crystal & space group & method & CBM effective mass [m0] \\
\hline
HgMgO2 & C2/m & ML-HSE06 with spin-orbit coupling where it matters, over all directions & 0.53 \\
BaSiO₆S & P2₁/c & ML-DFT-r2SCAN & 0.55 \\
Ba2SnGe3MoO13 & P1 & ML-DFT-r2SCAN & 6.0 \\
WMn₂ZnO₆ & Cmc2₁ & ML-r2SCAN+U & 1.45 \\
C₁₆F₂₀O & P2₁ & ML-r2SCAN+rVV10 & 4.6 \\
PbTiSr₂BaO₇ & P-1 & ML-DFT-r2SCAN & 0.63 \\
Al2GaB12As15 & P-1 & ML-r2SCAN+rVV10 & 0.39 \\
Na4TeO5 & I4 & ML-DFT-r2SCAN & 0.50 \\
Fr₂C₃ & I4₁/amd & ML-r2SCAN+rVV10 & 0.54 \\
Ca(HF2)2 & Fddd & ML-DFT-r2SCAN & 0.59 \\
Sc₄C₃ & I-43d & ML-HSE06 with spin-orbit coupling where it matters, over all directions & 0.36 \\
V₈BiY₇O₃₂ & I-4 & ML-DFT-r2SCAN & 4.7 \\